Machine-learning estimates, not calculations

estimated r²SCAN+rVV10 gives Pm-3m FeNi3(100) on P42/mnm MoO2(001) an interfacial work of separation of 3.09 J m-2.
estimated r²SCAN+rVV10 gives a cubic C(100)/RuS2(100) stack an interfacial work of separation of 3.33 J m-2.
estimated r²SCAN+rVV10 gives a Pb2ZrTiO6(110) [perovskite (100)]/MgGeAs2(100) stack an interfacial work of separation of 1.41 J m-2.
estimated r²SCAN+rVV10 predicts that Cmcm CrB(010) on P63/mmc MnAs(10-10) has an interfacial work of separation of 2.96 J m-2.
estimated r²SCAN+rVV10 predicts that a Cu(100)/NiF2(100) stack (remark: this method failed a lab check: work of separation) has an interfacial work of separation of 0.75 J m-2.
estimated r²SCAN+rVV10 predicts that an Ag3Sn(001)/Ni5Ge3(100) stack has an interfacial work of separation of 2.34 J m-2.
estimated r²SCAN+rVV10 gives a PtCoO2(0001)/Bi2Ir2O7(110) stack an interfacial work of separation of 3.82 J m-2.
estimated r²SCAN+rVV10 predicts that a CuAl(001)/TiAl(001) stack has an interfacial work of separation of 4.65 J m-2.
estimated r²SCAN+rVV10 predicts that a δ-NbN(100)/Mo3B2(100) stack has an interfacial work of separation of 4.56 J m-2.
estimated r²SCAN+rVV10 predicts that Pm-3m TiIr3(100) on Fd-3m HfMo2(100) has an interfacial work of separation of 6.07 J m-2.
estimated r²SCAN+rVV10 gives a HfRu(110)/WB(001) stack an interfacial work of separation of 5.01 J m-2.
estimated r²SCAN+rVV10 predicts that a RuO2(100)/V3B4(110) stack has an interfacial work of separation of 3.6 J m-2.
estimated r²SCAN+rVV10 predicts that a Hf2S(0001)/HoTl(111) stack has an interfacial work of separation of 2.74 J m-2.
estimated r²SCAN+rVV10 gives a Pt2Te3(0001)/Nb5N6(0001) stack an interfacial work of separation of 1.45 J m-2.
estimated r²SCAN+rVV10 predicts that a CoSb3(110)/HgCdTe2(100) [zincblende (110)] stack has an interfacial work of separation of 0.92 J m-2.
estimated r²SCAN+rVV10 predicts that a Ta2B(001)/SrHBr(001) stack (remark: this method failed a lab check: work of separation) has an interfacial work of separation of 0.56 J m-2.
estimated r²SCAN+rVV10 gives I4/mcm CuAl2(211) on P-3m1 MgBr2(0001) (remark: this method failed a lab check: work of separation) an interfacial work of separation of 0.26 J m-2.
estimated r²SCAN+rVV10 predicts that a Ru5Si3(100)/Mg2V2O7(001) stack (remark: this method failed a lab check: work of separation) has an interfacial work of separation of 1.31 J m-2.
estimated r²SCAN+rVV10 gives a Ba2HfS4(001)/Ca2SiO4(100) stack an interfacial work of separation of 0.91 J m-2.
estimated r²SCAN+rVV10 predicts that a bcc W(111)/Co2MnSi(111) stack has an interfacial work of separation of 5.22 J m-2.
estimated r²SCAN+rVV10 gives a TmMg(100)/CrB(010) stack an interfacial work of separation of 3.76 J m-2.
estimated r²SCAN+rVV10 gives a Pd3B(001)/TiN(100) stack an interfacial work of separation of 2 J m-2.
estimated r²SCAN+rVV10 gives a Ho(10-10)/ZrSi2(021) stack an interfacial work of separation of 3.18 J m-2.
estimated r²SCAN+rVV10 gives a Na(100)/Cu(100) stack an interfacial work of separation of 1.16 J m-2.